Task: estimate the ML-HSE06 with spin–orbit coupling result for the In0.1875Ga0.8125As/In0.1875Ga0.8125As0.75Sb0.25 interface grown on GaAs(110) (remark: this method failed a lab check).
Answer: valence-band edge of In0.1875Ga0.8125As above that of In0.1875Ga0.8125As0.75Sb0.25 -0.40 eV

Task: estimate the ML-HSE06 with spin–orbit coupling result for the GaAs/In0.1875Ga0.8125N interface grown on In0.375Ga0.625N(0001) (remark: this method failed a lab check).
Answer: valence-band edge of GaAs above that of In0.1875Ga0.8125N 0.79 eV

Q: What does ML-HSE06 with spin–orbit coupling give for the Ge/Hg0.25Mg0.75S interface grown on Si0.25Ge0.75(001) (remark: this method failed a lab check)?
A: The valence-band edge of Ge above that of Hg0.25Mg0.75S is 2.23 eV.

Q: What does ML-HSE06 with spin–orbit coupling give for Al0.375Ga0.625As/Si0.375Ge0.5625Sn0.0625 on Si0.25Ge0.75(001) (remark: this method failed a lab check)?
A: The valence-band edge of Al0.375Ga0.625As above that of Si0.375Ge0.5625Sn0.0625 is -0.56 eV.

Task: estimate the ML-HSE06 with spin–orbit coupling result for In0.1875Al0.8125Sb/In0.875Ga0.125As on GaSb(110) (remark: this method failed a lab check).
Answer: valence-band edge of In0.1875Al0.8125Sb above that of In0.875Ga0.125As 0.36 eV

Task: estimate the ML-HSE06 with spin–orbit coupling result for Si0.75Ge0.21875Sn0.03125/Si on Si0.03125Ge0.96875(001) (remark: this method failed a lab check).
Answer: valence-band edge of Si0.75Ge0.21875Sn0.03125 above that of Si 0.12 eV

Q: What does ML-HSE06 with spin–orbit coupling give for the In0.25Al0.5625Ga0.1875Sb/Al0.1875Ga0.8125Sb interface grown on In0.125Al0.875Sb(001) (remark: this method failed a lab check)?
A: The valence-band edge of In0.25Al0.5625Ga0.1875Sb above that of Al0.1875Ga0.8125Sb is -0.21 eV.

Q: What does ML-HSE06 with spin–orbit coupling give for In0.5Ga0.5As/Sn on Al0.0625Ga0.9375As(001) (remark: this method failed a lab check)?
A: The valence-band edge of In0.5Ga0.5As above that of Sn is -0.50 eV.